Machine-learning estimates, not calculations

zinc-blende ZnSe (F-43m), first-neighbour pair formed by the Ga_Zn substitutional defect and substitutional Al on the Zn site by ML-predicted HSE06 => binding energy (positive if they attract) (between neutral defects) 0.5 eV
germanium, substitutional hafnium on the germanium sublattice paired with a H_i interstitial by estimated HSE06 => defect-pair binding energy for Hf_Ge(0) + H_i(+1) → Hf_Ge–H_i(+1) 0.35 eV
Hf0.5Zr0.5O2 in hafnia's polar orthorhombic form, with Hf and Zr in alternate (001) planes, vacancy on the O sublattice as a nearest neighbour of Sb on the Hf sublattice by ML-estimated HSE06 => reaction energy gain for Sb_Hf(+1) + v_O(0) → Sb_Hf–v_O(+1) 1.63 eV
β-Ga2O3, nearest-neighbor pair of a Cu_Ga substitution and carbon substituting for oxygen by ML-predicted HSE06 => E_B (neutral) 2.74 eV
rhombohedral perovskite LaAlO3, complex of Mg at an Al site and an extra, interstitial Fe atom by estimated HSE06 => fixed-charge binding energy (q = +3) 1.09 eV
wurtzite GaN, Be_Ga substitutional defect and N at an interstitial site side by side by ML-predicted HSE06 => binding energy (positive if they attract) (Be_Ga(0) + N_i(+2) → Be_Ga–N_i(+2)) 2.75 eV
θ-Al2O3, Se on O's site next to Si on Al's site by ML-predicted HSE06 => fixed-charge binding energy for Se_O(+1) + Si_Al(+1) → Se_O–Si_Al(+2) -0.53 eV
polar orthorhombic HfO2, S_O substitution next to Sr on the Hf site by ML-estimated HSE06 => binding energy (positive if they attract) (S_O(-1) + Sr_Hf(-2) → S_O–Sr_Hf(-3)) 0.2 eV